Surrogate-model predictions

{"compound": "AuSn(0001) on a TlSbTe2(0001) substrate", "method": "estimated r²SCAN+rVV10", "remark": "this method failed a lab check: work of separation", "ideal work of separation (W_sep) [J/m²]": 0.7}
{"compound": "Sr(001) bonded to MgCO3(10−14) (calcite type)", "method": "estimated r²SCAN+rVV10", "remark": "this method failed a lab check: a work of adhesion's change between two substrates", "separation work [J/m²]": 0.63}
{"compound": "Ag(111) on Sr-ended SrSnO3(010) (orthorhombic perovskite structure)", "method": "estimated r²SCAN+rVV10", "remark": "this method failed a lab check: a work of adhesion's change between two substrates", "separation work [J/m²]": 0.68}
{"compound": "WC(10-10) on a BaAgP(10-10) substrate", "method": "estimated r²SCAN+rVV10", "remark": "this method failed a lab check: work of separation", "ideal work of separation (W_sep) [J/m²]": 1.22}
{"compound": "TiRu(111) on a ZnSiN2(010) substrate", "method": "estimated r²SCAN+rVV10", "remark": "this method failed a lab check: work of separation", "ideal work of separation (W_sep) [J/m²]": 3.24}
{"compound": "HoTl(100) on a CuAu(101) substrate", "method": "estimated r²SCAN+rVV10", "ideal work of separation (W_sep) [J/m²]": 3.04}
{"compound": "ScPt(111) on a CaMgC2O6(10-14) substrate", "method": "estimated r²SCAN+rVV10", "remark": "this method failed a lab check: work of separation", "ideal work of separation (W_sep) [J/m²]": 1.28}
{"compound": "NiAl(110) on SnO(001) (litharge structure)", "method": "estimated r²SCAN+rVV10", "remark": "this method failed a lab check: a work of adhesion's change between two substrates", "separation work [J/m²]": 0.94}
{"compound": "V5Si3(100) on a Sr2Nb5O9(001) substrate", "method": "estimated r²SCAN+rVV10", "ideal work of separation (W_sep) [J/m²]": 2.32}
{"compound": "YSi(001) on a Mo2N(001) substrate", "method": "estimated r²SCAN+rVV10", "ideal work of separation (W_sep) [J/m²]": 2.46}
{"compound": "Nb6C5(110) on a NaN3(01-12) substrate", "method": "estimated r²SCAN+rVV10", "remark": "this method failed a lab check: work of separation", "ideal work of separation (W_sep) [J/m²]": 1.13}
{"compound": "NbIr3(110) on a PrPt2(110) substrate", "method": "estimated r²SCAN+rVV10", "ideal work of separation (W_sep) [J/m²]": 4.68}